Predictions of a model fitted to DFT (not first-principles results)

With ML-r2SCAN meta-GGA, we obtain for ordered Cs0.75Rb0.25Au (Pmmm, no. 47) a constant-volume specific heat capacity at 298 K of 0.16 kJ/(kg K).